Surrogate-model predictions

wurtzite AlN (space group P63mc), Sn on Al's site next to Zn on Al's site by estimated HSE06 => complex binding energy, Sn_Al(+1) + Zn_Al(-1) → Sn_Al–Zn_Al(0) 0.59 eV
silicon, Lu substituting for Si beside C on the Si site by ML-estimated HSE06 => binding energy (positive if they attract) (between neutral defects) 1.05 eV
bixbyite In2O3 (space group Ia-3), S occupying one O site directly beside a single Sn atom replacing In by ML-HSE06 => complex binding energy for total charge +7 -1.85 eV
beta-Ga2O3 (space group C2/m), beryllium interstitial next to a Li_i interstitial by ML-predicted HSE06 => complex binding energy, Be_i(0) + Li_i(+1) → Be_i–Li_i(+1) 0.31 eV
4H-SiC (space group P63mc), 1NN complex of an extra Fe atom between lattice sites with one Fe atom in an interstitial position by estimated HSE06 => binding energy (attraction positive) for Fe_i(0) + Fe_i(0) → Fe_i–Fe_i(0) 0.56 eV
α-quartz SiO<sub>2</sub>, complex of Si on the O site and vanadium in an interstitial position by ML-DFT-HSE06 => binding energy of the complex (energy released on pairing) for Si<sub>O</sub>[2+] + vanadium<sub>i</sub>[2+] -> (Si<sub>O</sub>-vanadium<sub>i</sub>)[4+] -0.92 eV
polar orthorhombic HfO2, In on the Hf site next to Sn in place of one Hf atom by estimated HSE06 => binding energy (attraction positive) for In_Hf(+1) + Sn_Hf(0) → In_Hf–Sn_Hf(+1) 0.14 eV
monoclinic ZrO2, complex of Se substituting for O and a H interstitial by estimated HSE06 => reaction energy gain for Se_O(0) + H_i(-1) → Se_O–H_i(-1) 0.29 eV
β-Si3N4, Li_i interstitial beside a N vacancy by estimated HSE06 => complex binding energy for total charge -1 3.2 eV
zinc-blende GaAs (space group F-43m), interstitial Fe with C on the As sublattice as its nearest neighbour by surrogate HSE06 => pair binding energy at total charge 0 0.52 eV
Hf0.5Zr0.5O2 in hafnia's polar orthorhombic form, with Hf and Zr in alternate (001) planes, nearest-neighbor pair of a H interstitial and Ga on the O site by surrogate HSE06 => binding energy in the neutral charge state 3.03 eV
zinc-blende GaP (space group F-43m), Nb_Ga substitutional defect and the Lu-on-Ga substitution side by side by surrogate HSE06 => fixed-charge binding energy for Lu_Ga(0) + Nb_Ga(+2) → Lu_Ga–Nb_Ga(+2) 0.11 eV
zinc-blende ZnS, vacant Zn site with Ga substituting for Zn as its nearest neighbour by ML-HSE06 => fixed-charge binding energy (q = +1) 0.31 eV
sphalerite ZnTe, complex of Cl substituting for Te and In replacing a Zn atom by ML-HSE06 => binding energy (positive if they attract) (Cl_Te(-1) + In_Zn(+1) → Cl_Te–In_Zn(0)) 0.94 eV
Ge-I, nearest-neighbour configuration of the Lu-on-Ge substitution and Zn occupying one Ge site by ML-estimated HSE06 => fixed-charge binding energy (q = 0) 1.3 eV
hafnon, HfSiO4, complex of substitutional Sc on the Si site and the V_Hf defect at nearest-neighbour separation by surrogate HSE06 => binding energy associated with Sc_Si(-1) + v_Hf(-4) → Sc_Si–v_Hf(-5) -1.01 eV
h-BN (space group P63/mmc), one S atom in place of a host N atom adjacent to Mo on the B sublattice by ML-estimated HSE06 => binding energy for Mo_B(+2) + S_N(+1) → Mo_B–S_N(+3) -1.14 eV
rutile GeO2, strontium atom occupying a germanium site beside substitutional carbon on the oxygen sublattice by surrogate HSE06 => equilibrium binding energy at the conduction band's bottom -1.81 eV
wurtzite GaN, complex of one Cl atom in place of a host N atom and Li occupying one Ga site at nearest-neighbour separation by estimated HSE06 => fixed-charge binding energy for Cl_N(+2) + Li_Ga(-1) → Cl_N–Li_Ga(+1) 2.12 eV
SiGe, ordered as zinc blende (the real alloy is random), Ge monovacancy paired with Be at a site normally held by Ge at nearest-neighbour distance by ML-predicted HSE06 => binding energy (positive if they attract) (between neutral defects) 0.87 eV
wurtzite ZnO, Cl_i defect in the first coordination shell of F occupying one O site by ML-HSE06 => binding energy for all-neutral constituents -0.47 eV
zircon, ZrSiO4, 1NN complex of Re occupying one Si site with a single Cd atom replacing Si by ML-HSE06 => binding energy for Cd_Si(-2) + Re_Si(+1) → Cd_Si–Re_Si(-1) 0.79 eV
rutile SnO2 (space group P42/mnm), interstitial F next to interstitial Ni by ML-estimated HSE06 => binding energy (positive if they attract) (Fermi level at mid-gap) 1.18 eV
InGaZnO4 (space group P2/m), Be on In's site next to F on O's site, an ordered alloy by ML-predicted HSE06 => reaction energy gain for Be_In(+1) + F_O(+1) → Be_In–F_O(+2) 0.15 eV